Formula  Symmetry  Case  Theory  Remark  Result
La2Co2Ni  Immm  -  ML-DFT (r2SCAN)  -  formation energy per atom 0.0 eV per atom
Cd2ZnSe3  Fd-3m  F-for-Se substitution  ML-r²SCAN+rVV10 with HSE06 band edges  further charges may be stable  (0/+) level relative to the valence band maximum 1.2 eV
Na4Pd2O  Pmma  -  ML-DFT (r2SCAN)  -  predicted band gap 0.0 eV
amorphous Si86Ca14 oxynitride with 31% N  -  -  ML-r²SCAN with HSE06's shift  a learned potential made the glass; this method failed a lab check  predicted Eg (Tauc) 5.5 eV